Surrogate-model predictions

Calculations on aluminum substituting for tin paired with carbon replacing an oxygen atom in rutile SnO2 with estimated HSE06 yield a binding energy when E_F lies at mid-gap of 3.21 eV.
With ML-HSE06, we obtain for Be substituting for In next to a Cr atom at an interstitial site in bixbyite In2O3 (Ia-3) an energy released by the reaction Be_In(-1) + Cr_i(+2) → Be_In–Cr_i(+1) of 2.02 eV.
Calculations on Na_Si + V_Si complex in charge state +1 in SiC (P63mc) (4H) with surrogate r2SCAN yield an activation energy for migration of 4.54 eV.
With ML-estimated r2SCAN, we obtain for Zr migration by the interstitial mechanism in SnO (P4/nmm) (tetragonal, charge +2) a kinetic barrier to long-range diffusion of 1.08 eV.
With ML-estimated HSE06, we obtain for As on O's site next to interstitial O in α-quartz SiO2 (P3221) a binding energy (positive if they attract) (As_O(-1) + O_i(-2) → As_O–O_i(-3)) of -0.72 eV.
With ML-predicted r2SCAN, we obtain for the +1 state of In atom at an interstitial site in fluorite CaF2 a diffusion barrier of 1.24 eV.
With surrogate HSE06, we obtain for a nearest-neighbor pair of an O interstitial and the Al vacancy in α-Al2O3 (remark: shallow levels aren't counted) a +2/+1 charge-state transition energy above the VBM of 0.71 eV.
Calculations on the nearest-neighbour configuration of one I atom in place of a host O atom and Y occupying one Ga site in β-Ga2O3 with ML-estimated HSE06 (remark: shallow levels aren't counted) yield a transition level above valence band (+4/+3) of 0.45 eV.
Calculations on Pd on Si's site next to interstitial Mn in silicon with estimated HSE06 (remark: shallow levels aren't counted) yield an energy of the +1/0 transition above the valence band top of 0.69 eV.
Calculations on a missing oxygen atom beside a carbon atom occupying an oxygen site in hexagonal La2O3 with ML-predicted HSE06 (remark: shallow levels aren't counted) yield a location of ε(+4/+2) above the valence band edge of 2.74 eV.
With ML-r2SCAN, we obtain for the 0 state of interstitial S in GeO2 (rutile) a migration barrier of 0.91 eV.
Calculations on Ca substituting for Ge paired with interstitial H in diamond-cubic Ge with ML-predicted HSE06 (remark: shallow levels aren't counted) yield a transition level above valence band (+1/-1) of 0.15 eV.
Calculations on an extra O atom between lattice sites and Na substituting for Ga side by side in zinc-blende GaAs with estimated HSE06 yield a stabilization energy of the pair in Na_Ga(0) + O_i(0) → Na_Ga–O_i(0) of 0.68 eV.
With ML-estimated hybrid DFT (HSE06), we obtain for Sr on Hf's site next to interstitial vanadium (V, which isn't a vacancy) in HfO2 (Pca21) a binding energy for E$_F$ = E$_v$ + E$_g$/2 (isolated defects minus complex) of 1.14 eV.
Calculations on diffusing Si interstitials with charge +2 in cuprite Cu2O with ML-estimated r2SCAN yield a migration barrier of 0.7 eV.
Calculations on Ag on W's site next to Ti on W's site in 2H-WSe2 (P63/mmc) with ML-estimated HSE06 yield a complex binding energy for total charge -3 of -0.4 eV.